Predictions of a model fitted to DFT for possibly hypothetical materials (not calculations).

Zr5Te4 on β-Ga2O3(-201); ML-r2SCAN with HSE06 band edges (remark: this method failed a lab check); Schottky barrier height for electrons -0.22 eV
β-Ga2O3 (001)–Ti2Pd interface; ML-r2SCAN with HSE06 band edges (remark: this method failed a lab check); Schottky barrier height for electrons -0.11 eV
Ru2Si on BeTe(001); ML-r2SCAN with HSE06 band edges (remark: this method failed a lab check); Schottky barrier height for electrons 2.08 eV
ZrGa2 on Ge(111); ML-r2SCAN with HSE06 band edges (remark: this method failed a lab check); Schottky barrier height for electrons 0.45 eV